Estimated by a model fitted to DFT

At the ML-HSE06 level, substitutional Cl on the O site as a nearest neighbour of substitutional Cu on the Ga site in β-Ga2O3 shows a binding energy of the neutral pair of 3.65 eV. According to estimated HSE06, Bi in place of one Si atom next to Ti in place of one Si atom in 4H-SiC has a pair binding energy for a Fermi level at the valence band's top of 0.08 eV. At the ML-predicted HSE06 level, one H atom in an interstitial position as a nearest neighbour of an extra Li atom between lattice sites in crystalline InGaZnO4, with Ga and Zn ordered in rows shows a binding energy (positive if they attract) (H_i(+1) + Li_i(+1) → H_i–Li_i(+2)) of -0.17 eV. According to surrogate HSE06, the first-neighbour pair formed by the O_i defect and Y occupying one Mg site in B1 MgO has an energy gain upon Y_Mg(+1) + O_i(-2) → Y_Mg–O_i(-1) of 1.55 eV.